Y-Ga-Sn compound Y2Ga5Sn (space group No. 63) | ML-r2SCAN | interband ε2 (3 eV) 18.9
Hf-Pd compound HfPd5 (space group No. 182) | ML-r2SCAN | bulk over shear modulus 2.76
titanium nickel boride (TiNi5B2) (space group No. 71) | ML-r2SCAN | interband ε2 (0.75 eV) 59
Zr-Pd-Bi compound ZrPd6Bi (space group No. 123) | ML-r2SCAN+rVV10 | elastic constant (C12) 130 GPa
lithium iridium mercury selenide (Li2IrHgSe4) (space group No. 121) | ML-r2SCAN | magnetisation 0.011 T
thallium lead plutonium chloride (Tl2PbPuCl8) (space group No. 10) | ML-r2SCAN+rVV10 | estimated least direct gap with spin-orbit coupling 0.60 eV
cadmium boride (CdB4) (space group No. 14) | ML-r2SCAN shifted to the HSE06 gap | birefringence at long wavelengths 0.29
Ba2H3Cl (space group No. 164) | ML-r2SCAN | ionic permittivity 6.8